Surrogate-model predictions

Within surrogate r2SCAN+rVV10, a cubic Fe$_{3}$O$_{4}$(110)/tetragonal V$_{3}$B$_{2}$(201) stack is found to have a work of separation of 3.4 J/m².
a rhombohedral Sb$_{2}$TeSe$_{2}$(0001)/rhombohedral SbI$_{3}$(01$\bar{1}$2) stack was studied in surrogate r2SCAN+rVV10, where its work of separation equals 0.2 J/m².
a cubic ZrMo$_{2}$(100)/hexagonal LiPd(10$\bar{1}$0) stack was studied in surrogate r2SCAN+rVV10, where its work of separation equals 3.6 J/m².
I-42d AgGaTe2(110) on R-3m RbHoS2(10-14) was studied in surrogate r2SCAN+rVV10, where its work of separation equals 0.4 J/m².
Au(001) on Sb2O3(100) (valentinite structure) was studied in surrogate r2SCAN+rVV10 (remark: this method failed a lab check: a work of adhesion's change between two substrates), where its work of separation equals 0.6 J/m².
a TaN(10$\bar{1}$0) [P$\bar{6}$2m]/tetragonal MoO$_{2}$(100) stack was studied in surrogate r2SCAN+rVV10, where its work of separation equals 2.7 J/m².
Within surrogate r2SCAN+rVV10, a hexagonal ZrB$_{2}$(0001)/hexagonal WSe$_{2}$(0001) stack (remark: this method failed a lab check: work of separation) is found to have a work of separation of 2.1 J/m².
Within surrogate r2SCAN+rVV10, I4/mmm TiAl3(001) on P212121 Ag2GeO3(001) (remark: this method failed a lab check: work of separation) is found to have a work of separation of 3 J/m².